Estimated by a model fitted to DFT

[ML-estimated HSE06] h-BN, Be_B-F_i complex: binding energy of the pair in charge state 0 = 2.26 eV
[ML-predicted HSE06] zinc-blende AlAs, substitutional N on the As sublattice next to interstitial Be: complex binding energy, N_As(0) + Be_i(0) → N_As–Be_i(0) = 0.8 eV
[ML-HSE06] wurtzite GaN, single N vacancy immediately neighbouring Y substituting for Ga: energy lowering upon pairing, Y_Ga(0) + v_N(0) → Y_Ga–v_N(0) = 0.85 eV
[estimated HSE06] diamond, nearest-neighbour pair of an extra N atom between lattice sites and Al substituting for C (remark: shallow levels aren't counted): energy of the 0/-1 transition above the valence band top = 3.18 eV
[ML-predicted r2SCAN] ZnTe (F-43m), germanium hopping via vacancies, zinc-blende, on Zn's site, paired with a vacancy of Zn, charge 0: diffusion barrier = 1.61 eV
[ML-predicted HSE06] cubic CeO2, Al on the Ce sublattice as a nearest neighbour of the F_O substitutional defect (remark: shallow levels aren't counted): thermodynamic charge transition level (+2/0) from the valence band = 0.76 eV
[ML-estimated HSE06] beta-Ga2O3 (C2/m), interstitial H in the first coordination shell of Ba at a site normally held by Ga (remark: shallow levels aren't counted): transition level above valence band (+1/0) = 0.95 eV
[ML-predicted HSE06] HfSiO4 (I41/amd), Fe migration by the interstitial mechanism, zircon-type, charge +2: activation energy for migration = 0.67 eV
[ML-HSE06] zinc-blende InP, Be on the In sublattice next to a single C atom replacing P (remark: shallow levels aren't counted): ε(-1/-2) above the valence band maximum = 0.27 eV
[ML-predicted HSE06] α-Al2O3, nearest-neighbour pair of Ca on the Al sublattice and the In-on-Al substitution (remark: shallow levels aren't counted): transition level above valence band (0/-1) = 1.09 eV
[estimated HSE06] zinc-blende CdTe, substitutional Cd on the Te site with Nb substituting for Cd as its nearest neighbour (remark: shallow levels aren't counted): location of ε(+2/+1) above the valence band edge = 0.7 eV
[ML-HSE06] monoclinic HfO2, K on Hf's site next to interstitial F (remark: shallow levels aren't counted): transition level above valence band (-2/-4) = 2.51 eV
[surrogate HSE06] β-Si3N4, B on Si's site next to S on N's site: energy lowering upon pairing, B_Si(-1) + S_N(+1) → B_Si–S_N(0) = 1.85 eV
[ML-predicted HSE06] wurtzite AlN (P63mc), As on the N sublattice as a nearest neighbour of the Fe-on-Al substitution: binding energy with pair and constituents neutral = 0.54 eV
[ML-estimated HSE06] zinc-blende ZnSe, 1NN complex of a single Cu interstitial with Sc at a site normally held by Zn: binding energy (Fermi level at the valence band's top) = -0.24 eV
[ML-estimated HSE06] monoclinic ZrO2, one Ti atom in place of a host Zr atom directly beside the Li-on-Zr substitution: reaction energy gain for Li_Zr(-3) + Ti_Zr(-1) → Li_Zr–Ti_Zr(-4) = -0.4 eV
[surrogate HSE06] cubic Y2O3 (Ia-3), Ge_Y-P_Y complex: charge-conserving binding energy for Ge_Y(-1) + P_Y(0) → Ge_Y–P_Y(-1) = 1.17 eV
[estimated HSE06] GaP (F-43m), interstitial Sn diffusion, zinc-blende, charge 0: migration barrier = 0.91 eV
[ML-estimated HSE06] diamond cubic Si, Sr_Si substitutional defect adjacent to an interstitial Cu atom (remark: shallow levels aren't counted): ε(+1/0) referenced to the valence band edge = 0.58 eV
[estimated HSE06] fluorite CaF2, Mn_i defect immediately neighbouring a single In atom replacing Ca: complex binding energy, In_Ca(-1) + Mn_i(-1) → In_Ca–Mn_i(-2) = 0.24 eV
[surrogate HSE06] molybdenite (MoS2) (P63/mmc), complex of Te replacing a S atom and a C interstitial (remark: shallow levels aren't counted): ε(+2/+1) above the valence band maximum = 0.47 eV
[ML-estimated r2SCAN] GeO2, I interstitial in charge state +1, rutile: rate-limiting migration barrier = 0.74 eV
[surrogate HSE06] InGaZnO4 (P2/m), Ca on Zn's site next to a vacancy of Zn, an ordered alloy (remark: shallow levels aren't counted): ε(+1/-2) − E_V = 1.25 eV
[ML-estimated HSE06] 3C-SiC (F-43m), Sb_C-Fe_i complex: binding energy (positive if they attract) (Fermi level at the valence band's top) = -0.7 eV
[ML-predicted HSE06] c-BAs, P_B-V_As pair: binding energy (positive if they attract) (P_B(0) + v_As(-1) → P_B–v_As(-1)) = 2.8 eV
[estimated HSE06] zinc-blende SiGe, complex of the Ru_Si substitutional defect and one S atom in place of a host Si atom at nearest-neighbour separation, an ordered alloy: neutral complex dissociation energy = 0.54 eV
[ML-HSE06] zinc-blende GaSb, C on Ga's site next to Zn on Ga's site: binding energy (positive if they attract) (C_Ga(+1) + Zn_Ga(-1) → C_Ga–Zn_Ga(0)) = 0.32 eV
[ML-predicted HSE06] anatase TiO2, one Cu atom in place of a host Ti atom with an empty Ti lattice site as its nearest neighbour (remark: shallow levels aren't counted): energy of the -5/-6 transition above the valence band top = 2.27 eV
[ML-predicted HSE06] tetragonal SrTiO3, Si substituting for Sr paired with a Zr atom occupying a Ti site: binding energy of the +2 complex = 0.04 eV
[estimated r2SCAN] hexagonal La2O3, -4 state of the Ba_La-V_La pair: migration barrier = 2.02 eV
[estimated HSE06] wurtzite BeO (P63mc), Cu on the Be site beside C in place of one Be atom: complex binding energy for total charge -1 = 0.84 eV
[ML-HSE06] bixbyite In2O3 (Ia-3), nearest-neighbour pair of interstitial F and one O atom in an interstitial position: binding energy of the neutral pair = 0.77 eV